# A fitted model's guesses for real and hypothetical materials (not calculations)

We ran ML-HSE06 hybrid DFT on the (130) surface of Bi3CoO6 (space group Cmc21) (from the bulk band edges) and found that its valence band maximum below the vacuum level is 5.83 eV.

We ran ML-r2SCAN meta-GGA on a (11-20)-oriented surface of potassium yttrium bismuth fluoride (K3Y2BiF18) (space group #157) (from the bulk band edges) and found that its valence band maximum below the vacuum level is 9.35 eV.